Calculated results with some random noise added

{"compound": "ferroelectric orthorhombic HfO2", "system": "(Si_Hf–O_i) defect complex", "method": "approximate hybrid DFT (HSE06)", "remark": "some electrons of Si_Hf–O_i(-4) may be the host's own", "charge-state transition level (2-/4-) referenced to the VBM [eV]": 5.12}
{"compound": "α-quartz SiO2", "space_group": "P3221, trigonal", "system": "(S_O–V_O) defect complex", "method": "approximate hybrid DFT (HSE06)", "charge-state transition level (0/-) referenced to the VBM [eV]": 7.35}